Predictions of a model fitted to DFT for real and hypothetical materials (not first-principles results):

With ML-r2SCAN+rVV10, we obtain for a (103)-oriented Ba2Ca2SbPH2 surface [P2_1] a surface energy σ of 0.71 J/m^2. Calculations on a (11-20)-oriented AlAs surface [R3m] with ML-r2SCAN+rVV10 yield a surface energy σ of 0.93 J/m^2.